Learned estimates of DFT results for known or invented materials:

With ML-r2SCAN meta-GGA, we obtain for AuRu3Ag2Cu6Co3 in P-62m an estimated E_gap of 0.00 eV.
With ML-r²SCAN+U, we obtain for a (221) slab of V2CdMg3F12 in Cmm2 (from the bulk band edges) an ionization potential of 4.70 eV.